These calculated values have been blurred a little, so none is exact

When a tin–fluorine defect pair (Sn_Hf–F_i) in monoclinic HfO2 (P2_1/c) is calculated with approximate hybrid DFT (HSE06) (remark: Sn_Hf–F_i can rearrange into a lower defect; F_i can rearrange into a lower defect), the binding energy (positive if they attract) (Sn_Hf(-2) + F_i(-1) → Sn_Hf–F_i(-3)) is 0.26 eV.

When S on O's site next to interstitial Cu in α-quartz SiO2 (P3221) is calculated with approximate hybrid DFT (HSE06) (remark: S_O–Cu_i(+2) is lower with its parts further apart), the transition level above valence band (+2/+1) is 1.17 eV.

We ran approximate DFT (r2SCAN) on diffusion of aluminum-site silicon via aluminum vacancies in corundum Al2O3 (R-3c) (doubly negative) and found that its migration barrier (within the (0 0 1) plane) is 2.05 eV.

We ran approximate hybrid DFT (HSE06) on a sulfur–sulfur defect pair (S_N–S_N) in wurtzite AlN and found that its binding energy (positive if they attract) (S_N(0) + S_N(0) + e⁻ → S_N–S_N(-1)) is -0.05 eV.

We ran approximate hybrid DFT (HSE06) on Se on Si's site next to Sn on Si's site in diamond cubic Si (Fd-3m) and found that its transition level below conduction band (+1/0) is 0.35 eV.

When Cl on C's site next to interstitial F in 4H-SiC (P63mc) is calculated with approximate hybrid DFT (HSE06), the binding energy (positive if they attract) (Cl_C(+2) + F_i(-1) → Cl_C–F_i(+1)) is 1.15 eV.